Values estimated by a neural network for known or invented materials (not first-principles results).

monoclinic YbSc3C2O10 in Cm
functional: ML-r²SCAN+rVV10
estimated bandgap energy: 0.7 eV

tetragonal Fe7AlAs2Te2 in P4/mmm
functional: ML-DFT-r2SCAN
estimated bandgap energy: 0.0 eV